These calculated values have been blurred a little, so none is exact

With approximate HSE06, we obtain for the (P_{Ge} + Al_{Ge}) complex in diamond-cubic Ge (No. 227) a pairing energy for (Al_{Ge}-P_{Ge})^{0} formed from Al_{Ge}^{-} + P_{Ge}^{+} (isolated defects minus complex) of 0.87 eV.
With approximate HSE06, we obtain for Al on Zr's site next to Al on Zr's site in HfZrO4 (Pc) (an ordered alloy) a pairing energy for Fermi energy at mid-gap (isolated defects minus complex) of 0.33 eV.
Calculations on the (V_{Si} + Sn_{Si}) complex in α-quartz SiO2 with approximate HSE06 (remark: Sn_Si–v_Si(0) may not be converged; Sn_Si–v_Si can rearrange into a lower defect) yield a pairing energy for (Sn_{Si}-V_{Si})^{0} formed from Sn_{Si}^{0} + V_{Si}^{0} (isolated defects minus complex) of 1.01 eV.
Calculations on Ca on Al's site next to Zr on Al's site in alpha-Al2O3 (R-3c) with approximate HSE06 yield a pairing energy for Fermi energy at mid-gap (isolated defects minus complex) of 1.14 eV.